Output of a DFT surrogate for possibly hypothetical materials.

## glassy As19Ga14Se67
an ML model of a learned potential results
density: 4.38 g/cm³

## amorphous As25Si7Se53Te15
an ML model of a learned potential results
density: 4.26 g/cm³

## glassy 79.3SiO2-14.9Sc2O3-5.7TiO2 (mol%)
an ML model of a learned potential results
density: 2.52 g/cm³

## glassy Si0.74Ta0.19Y0.07O1.88N0.12
an ML model of a learned potential results
density: 3.41 g/cm³

## glassy Ge15Si13Se72
an ML model of a learned potential results
density: 3.53 g/cm³

## glassy As48Se52
an ML model of a learned potential results
density: 4.26 g/cm³

## amorphous Si96Al4 oxynitride with 29% N
an ML model of a learned potential results
density: 2.53 g/cm³

## glassy Si0.94La0.06O1.558N0.275
an ML model of a learned potential results
density: 2.63 g/cm³

## glassy 63.9Al2O3-36.1SrO (mol%)
an ML model of a learned potential results
density: 3.28 g/cm³

## glassy 95.3SiO2-4.7La2O3 (mol%)
an ML model of a learned potential results
density: 2.53 g/cm³

## glassy Ge14Sb11As8Se67
an ML model of a learned potential results
density: 4.36 g/cm³

## glassy Sb21Si79
an ML model of a learned potential results
density: 4.14 g/cm³